# A fitted model's guesses for known or invented materials

[ML-HSE06] rhombohedral O11 S2 Ta2 (space group R-3m): optical dielectric constant = 3.26
[ML-r2SCAN] triclinic Ba1 Nb2 O6 (space group P-1): optical dielectric constant = 4.16
[ML-r2SCAN] monoclinic Ag1 C2 O6 Sc1 (space group C2/c): optical dielectric constant = 3.36
[ML-HSEsol] orthorhombic P2 Pb2 S6 (space group Cmc2_1): optical dielectric constant = 6.67
[ML-r2SCAN] hexagonal Br1 Ca4 Cl1 F12 Sr3 (space group P-6): ion-clamped dielectric constant (r²SCAN) = 2.52
[ML-r2SCANh] orthorhombic C12H12CdO6 (space group C222_1): optical dielectric constant = 2.75
[ML-HSE06] trigonal ordered Hg0.5Zn0.5Te (space group P3m1): optical dielectric constant = 9.1
[ML-r2SCAN] monoclinic Na2 Sn5 Zn1 (space group Cc): optical dielectric constant = 23.8